Properties predicted by machine learning (not calculations):

[ML-r²SCAN with hybrid band edges] amorphous Si0.8In0.2O1.9 on Si (remark: a learned potential made the glass; this method failed a lab check): conduction band offset (CBO, Si₀.₈In₀.₂O₁.₉ relative to Si) = 1.29 eV